According to ML-HSE06, a Mg dopant on an Y site (MgY) in Y17O21N3 (space group C2/c) (remark: further charges may be stable) has a (0/-) CTL above the VBM of 0.83 eV.

At the ML-r²SCAN with HSE06 band edges level, a N-on-Sc antisite defect (NSc) in Sc3AlN4 (space group P-43m) (remark: further charges may be stable) shows a (0/-) CTL above the VBM of 2.28 eV.